Estimates, from a fitted model

For each compound: ML-estimated thermal conductivity κ [W/(m K)]; ML-estimated Debye temperature Θ_D [kelvin]; ML-estimated modulus of compression [GPa]
Ca2Zn4Ge3: 16.3 340 62
AlP2: 8.5 530 80
Cu3GeP7: 4.22 420 90
CuH6Br2N2: 1.21 230 19
LiGaP4: 7.7 420 50
K2Re3Se6: 1.73 160 29
NH4H2SbO4: 0.94 300 20
AgSe2: 5.9 190 56
Zr0.76Ti0.24CoSb: 11.7 390 130
P0.4Sb0.6: 7.8 240 41
KLaSn2O6 [#221]: 4.94 520 160
AgPO2: 1.28 260 41
Ti0.97Mn0.03C0.97: 37.3 910 240
Y4In5Se13: 1.15 200 41
Ba2HoS5Ga: 1.02 260 51
BeAl1.96Cr0.04O4: 25.2 1000 240
Lu3Gd3Bi2P2O17: 1.37 350 120
InSiS: 7.1 250 38
Ni2Ge2SbAs5: 11.7 280 90
Sr5Gd4W3O20: 1.47 380 120
CoGeN2: 26.4 560 190
dimagnesium carbide: 20.3 800 100
LiIn1.6Ga0.4AgSe4: 1.04 200 41
Gd0.01Mn0.99O: 7.7 500 150
RbCe0.9Dy0.1S2: 1.41 240 41
Al2SeO5: 4.34 560 90
KAlCl6O2F6: 1.14 210 14
NbSiP [#216]: 15.0 580 180
Sr9Mn4Co2O14: 2.12 390 100
Mg3Al2Ti3O12: 3.96 700 160
NaFeSe2: 2.85 190 27
HfRuSb: 10.4 250 160